RbIn2MoF8 [P2/m] by ML-HSE06 -> estimated band gap 1.69 eV